Neural-network predictions for possibly hypothetical materials:

Calculations on the TiTe2/1L ZrSe2 contact with ML-r2SCAN+rVV10 yield an unrelaxed work of separation W_sep of 0.27 J/m^2. With ML-DFT (r2SCAN), we obtain for Li2CaBr4 (Fd-3m, #227) a CBM effective mass of 0.42 mₑ. With ML-r2SCAN+rVV10 with HSE06 band edges, we obtain for the NbS2/1L BiOCl contact (remark: this method failed a lab check) an E_c − E_F at the interface of 1.57 eV. With ML-BEEF-vdW, on RPBE's structures, we obtain for a (100)-oriented Nb3O4N2 surface (P42/n, #86) an E_ads of CO (BEEF-vdW) of -0.54 eV. Calculations on Al alloyed with Hg (T = 700 K) with ML-DFT (r2SCAN) yield a grain-boundary segregation free energy ΔG_seg of -0.42 eV. Calculations on Cu7GeB2Au3 (Pmmm, #47) with ML-DFT (r2SCAN) yield a plasma energy ħω_p (r2SCAN) of 5.30 eV. With an ML model of a dielectric-dependent hybrid with spin–orbit coupling, we obtain for a Sr0.5Pb0.5Ti0.75Ge0.25O3/BiAlO3 heterostructure, (001) orientation, at the in-plane lattice constant of KTaO3 (remark: this method failed a lab check) a VBM of Sr0.5Pb0.5Ti0.75Ge0.25O3 relative to BiAlO3 of 0.36 eV. Calculations on LiAlSn2(BO3)4 (R-3, #148) with ML-hybrid DFT (HSE06) yield an electronic dielectric constant of 3.08.